formula & space group & functional & optical dielectric constant \\
\hline
spinel tricobalt tetrasulfide & - & ML-r2SCAN and r2SCAN+rVV10 & 14.9 \\
SrCr2Fe2BiO11 & Pna21 & ML-r2SCAN+U and HSE06 & 5.05 \\
Ca$_{4}$BaSe$_{5}$ & C2/m, No. 12 & ML-DFT-HSE06 & 4.92 \\
NbLiO$_{2}$F$_{2}$ & P2$_{1}$/c, No. 14 & ML-DFT-r2SCAN & 3.48 \\